Surrogate-model predictions for real and hypothetical materials (not simulated directly)

Calculations on Be<sub>2</sub>CuO<sub>3</sub> [P2<sub>1</sub>/c, no. 14] with ML-r²SCAN+U+rVV10 yield a maximum local magnetic moment of 0.68 μB.
Calculations on K4Ru4O13 [Pmma] with ML-r²SCAN yield a maximum local magnetic moment of 0.91 μB.